These calculated values have been blurred a little, so none is exact

{"compound": "monoclinic HfO2", "space_group": "P21/c", "system": "In on Hf's site next to interstitial Cu", "method": "approximate HSE06 hybrid DFT", "remark": "the host may rearrange around In_Hf–Cu_i(-3); some electrons of In_Hf–Cu_i(-3) may be the host's own; a lower state of In_Hf–Cu_i(-3) may be missing", "pairing energy for n-type limit, E_F = E_c (isolated defects minus complex) [eV]": 0.36}